Surrogate-model predictions

Calculations on Fe hopping via vacancies in Si (Fd-3m) (diamond-cubic, on Si's site, paired with a vacancy of Si, charge 0) with ML-predicted r2SCAN yield a hopping barrier for long-range diffusion of 1.33 eV.
Calculations on a complex of B replacing a Ge atom and a Li atom at an interstitial site in rutile GeO2 (P42/mnm) with ML-predicted HSE06 (remark: shallow levels aren't counted) yield a +1/0 level, VBM-referenced of 0.26 eV.